Estimates from a network trained on simulations for known or invented materials (not first-principles results):

Within ML-r2SCAN, the Hf-Zn compound Hf₅Zn₃ (space group P6₃/mcm) is found to have an ε″ (interband, 1 eV) of 31.3.

the Mg-Y-Au compound Mg₄YAu₂ (space group R-3m) was studied in ML-r2SCAN, where its C12 equals 55 GPa.